compound & functional & remark & density (d) [g cm⁻³] \\
\hline
amorphous Zr63Nb37 oxide & ML-r2SCAN+rVV10 & a learned potential made the glass & 5.18 \\